TiTaB2 in Amm2, No. 38 / ML-r2SCAN / plasma energy ħω_p: 5.00 eV
Ca2YAu2 in P4/mbm, No. 127 / ML-r2SCAN / plasma energy ħω_p: 2.85 eV
BaLaIn2Sn8 in F-43m, No. 216 / ML-r2SCAN / plasma energy ħω_p: 3.50 eV
HfTiGa8 in P4/mmm, No. 123 / ML-r2SCAN / plasma energy ħω_p: 5.61 eV
Cu3NbV8 in R3m, No. 160 / ML-r2SCAN / plasma energy ħω_p: 2.55 eV
Ca2AuIn8 in P4/mmm, No. 123 / ML-r2SCAN / plasma energy ħω_p: 5.63 eV
BaV2Sb2 in P4/mbm, No. 127 / ML-r2SCAN / plasma energy ħω_p: 1.40 eV
La2CoAsS2O in Pmmm, No. 47 / ML-r2SCAN+rVV10 / plasma energy ħω_p: 2.26 eV